Estimated by a model fitted to DFT

estimated r2SCAN+rVV10 run on Fm-3m K2Te(111) on Pm-3m BaSnO3(100) finished: interfacial work of separation = 0.84 J m⁻²
estimated r2SCAN+rVV10 run on Im-3m Li(110) on Pnma IrGe(001) finished: interfacial work of separation = 2.65 J m⁻²
estimated r2SCAN+rVV10 run on P-3m1 Zr5Te6(10-11) on Im-3m Na(100) finished: interfacial work of separation = 0.81 J m⁻²
estimated r2SCAN+rVV10 run on HfN(100) [Fm-3m]/TiW(111) [Fd-3m] [bcc (111)] finished: interfacial work of separation = 3.63 J m⁻²
estimated r2SCAN+rVV10 run on R-3m RbLaO2(0001) on P42/nmc HfO2(101) finished: interfacial work of separation = 0.37 J m⁻²
estimated r2SCAN+rVV10 run on SrHg(110) [Pm-3m]/CaSnO3(100) [Pnma] (remark: this method failed a lab check: work of separation) finished: interfacial work of separation = 2.02 J m⁻²
estimated r2SCAN+rVV10 run on Sc(0001) on Li2O(110) (antifluorite structure) (remark: this method failed a lab check: a work of adhesion's change between two substrates) finished: interfacial work of separation = 1.62 J m⁻²
estimated r2SCAN+rVV10 run on AuSn(10-10) [P6_3/mmc]/V3B2(201) [P4/mbm] finished: interfacial work of separation = 2.64 J m⁻²
estimated r2SCAN+rVV10 run on Au(110) [Fm-3m]/YSi2(11-20) [P6/mmm] finished: interfacial work of separation = 2.24 J m⁻²
estimated r2SCAN+rVV10 run on ZrN(100) [Fm-3m]/HoMg(100) [Pm-3m] finished: interfacial work of separation = 2.13 J m⁻²
estimated r2SCAN+rVV10 run on TaN(100) [Fm-3m]/Ba2ZnAs2(010) [Ibam] (remark: this method failed a lab check: work of separation) finished: interfacial work of separation = 0.86 J m⁻²
estimated r2SCAN+rVV10 run on FeNi(100) [P4/mmm]/V2C(110) [Pbcn] finished: interfacial work of separation = 4.68 J m⁻²
estimated r2SCAN+rVV10 run on HfB2(11-20) [P6/mmm]/CdGeAs2(110) [I-42d] (remark: this method failed a lab check: work of separation) finished: interfacial work of separation = 2.17 J m⁻²
estimated r2SCAN+rVV10 run on Fm-3m La(100) on Pa-3 PdAs2(100) finished: interfacial work of separation = 2.78 J m⁻²
estimated r2SCAN+rVV10 run on Ta2N(0001) [P-31m]/Yb(100) [Fm-3m] finished: interfacial work of separation = 2.78 J m⁻²
estimated r2SCAN+rVV10 run on I41/amd BaCu2O2(001) on I4/mmm K2MgH4(001) finished: interfacial work of separation = 1.18 J m⁻²
estimated r2SCAN+rVV10 run on Nb4N5(100) [I4/m]/LuN(100) [Fm-3m] (remark: this method failed a lab check: work of separation) finished: interfacial work of separation = 1.48 J m⁻²
estimated r2SCAN+rVV10 run on Ni3Si(110) [Pm-3m]/YSe(100) [Fm-3m] finished: interfacial work of separation = 2.61 J m⁻²
estimated r2SCAN+rVV10 run on Au(100) [Fm-3m]/Ru2Si(001) [Pnma] finished: interfacial work of separation = 2.77 J m⁻²
estimated r2SCAN+rVV10 run on Ta2B(101) [I4/mcm]/MoTe2(0001) [P6_3/mmc] (remark: this method failed a lab check: work of separation) finished: interfacial work of separation = 1.43 J m⁻²
estimated r2SCAN+rVV10 run on Al(111) [Fm-3m]/SrCaSn(001) [Pnma] (remark: this method failed a lab check: work of separation) finished: interfacial work of separation = 1.13 J m⁻²
estimated r2SCAN+rVV10 run on CoGa3(100) [P4_2/mnm]/YSe(100) [Fm-3m] finished: interfacial work of separation = 1.55 J m⁻²
estimated r2SCAN+rVV10 run on TiB2(0001) [P6/mmm]/PtTe2(0001) [P-3m1] finished: interfacial work of separation = 2.6 J m⁻²
estimated r2SCAN+rVV10 run on R-3m CdCN2(01-12) on Pnma BaCO3(100) finished: interfacial work of separation = 0.58 J m⁻²